# Estimates from a network trained on simulations (not calculations)

According to ML-HSE, Na15NdNb7Al7Mo2O43 (P-1) has an optical dielectric constant of 3.83.
According to ML-r²SCAN, FeSbS4 (P3121) (remark: without LO-TO splitting) has an ω_max(Γ) of 406 1/cm.
According to ML-HSE, ErCa8AsP6 (Cmm2) (remark: 4f levels left out) has an estimated band gap of 1.06 eV.
At the ML-r2SCAN with HSE06 band edges level, a carbon dopant on a nitrogen site (CN) in MgBa4Si2N6 (Fddd) (remark: further charges may be stable) shows a (0/−) level relative to the valence band maximum of 1.24 eV.
According to ML-r2SCAN+rVV10, Sr5Te10SeCl5 (Pmma) has a rigidity modulus of 17.4 GPa.
According to ML-r2SCAN with HSE06 band edges, CuSe2 on H-terminated diamond(110) (remark: this method failed a lab check) has a Φ_Bn of 4.91 eV.
At the ML-r²SCAN level, ZnCdAu5 (P3m1) shows a bulk resistivity at room temperature of 10.4 μΩ cm.
According to ML-r2SCAN+rVV10, the CuAu (101)–polar orthorhombic hafnia-type HfO2 (210) interface (remark: this method failed a lab check) has a work of separation of 1.07 J/m2.
At the ML-r2SCAN+rVV10 level, amorphous In–Ga–B–Na–O (17 at.% In, 10.2 at.% Ga, 8.9 at.% B, 6.4 at.% Na and 57.4 at.% O) (remark: a learned potential made the glass) shows a mass per unit volume of 5.11 g/cm3.
At the ML-r²SCAN level, Ba2Zn2In (Immm) shows an estimated band gap of 0.00 eV.
According to ML-r2SCAN+rVV10, GaAg3Te4(001) (I-42m) has a work function Φ of 5.47 eV.
At the ML-HSE level, Mo3Ag2O10 (C2/m) shows an estimated band gap of 2.93 eV.
At the ML-r²SCAN level, Cd3MnO6H6F2 (C2/m) shows an electronic contribution to the dielectric constant from r2SCAN of 3.13.
At the ML-GW (G0W0 from HSE06) level, InGa3Au4Se4S8 (P21/m) shows an estimated band gap of 1.80 eV.
At the ML-r2SCAN+rVV10 level, the Co (0001)–NbB (010) interface (remark: this method failed a lab check) shows a work of separation of 4.45 J/m2.
According to ML-r2SCAN+rVV10 with HSE06 band edges, the Ni (001)–Ti-terminated CaTiO3 (010) interface has a Φ_Bn of 0.57 eV.
According to ML-r2SCAN+rVV10 with HSE06 band edges, the cubic SrN2O6 (100)/monoclinic ZrO2 (11-1) heterojunction has an E_v(film) - E_v(substrate) of -1.57 eV.
According to ML-HSE, hydrogen at an interstitial site (H_{i}) in IGZO (Cmcm) (remark: further charges may be stable) has a (+/0) level relative to the valence band maximum of 2.72 eV.
At the ML-r²SCAN level, aluminum in palladium at 600 K shows a grain boundary segregation free energy of -0.17 eV.
According to ML-r2SCAN+U, Ni5Ca2O12 (P-1) has an electron band mass of 3.5 mₑ.
At the ML-GGA-PBEsol level, Fe4ZrGe6 (I-42m) shows a bulk resistivity at room temperature of 147 μΩ cm.
According to ML-r2SCAN with HSE06's shift, amorphous Si–Ti–O (23.7 at.% Si, 9.7 at.% Ti and 66.7 at.% O) (remark: a learned potential made the glass; this method failed a lab check) has an estimated Tauc gap of 4.85 eV.
According to ML-r2SCAN+U and HSE06, TiFeIr2O6 (P1) has a static k value of 21.1.
According to ML-r2SCAN+rVV10 with HSE06 band edges, the Pd (111)–Sn-terminated SrSnO3 (010) interface has a Φ_Bn of 1.51 eV.
According to ML-r2SCAN+rVV10 with HSE06 band edges, interstitial phosphorus (P_{i}) in zinc tin diphosphide (I-42d) (remark: further charges may be stable) has a (0/−) level relative to the valence band maximum of 1.16 eV.
According to ML-r2SCAN+rVV10 with HSE06 band edges, a film of hcp Er (0001) on TiO2 (100) [P42/mnm] (remark: this method failed a lab check; 4f levels left out) has a Φ_Bn of 0.44 eV.
At the ML-r²SCAN level, Cs2LiU2O7 (I4/mmm) shows a valence-band hole effective mass of 33 mₑ.
According to an ML model of a dielectric-dependent hybrid+SOC, a β-Al1.25In0.25Ga0.5O3/β-AlIn0.5Ga0.5O3 heterostructure on a (010) β-Al0.5Ga1.5O3 substrate (remark: this method failed a lab check) has an E_c(second layer) - E_c(first layer) of -0.78 eV.
According to ML-r²SCAN, largely disordered Ag3Cd on top of amorphous HfO2 (remark: a learned potential made the glass; this method failed a lab check) has a metal gate effective work function of 4.12 eV.
At the ML-r2SCAN+rVV10 level, Cmcm FeAl6(100) on Ia-3 La2O3(110) (remark: this method failed a lab check) shows a work of separation of 1.58 J/m2.
According to ML-HSE, NiHg5As2 (Cmcm) has an estimated band gap of 0.00 eV.
At the ML-r2SCAN+U level, FeCa9O10 (C2/m) (remark: without LO-TO splitting) shows an ω_max(Γ) of 497 1/cm.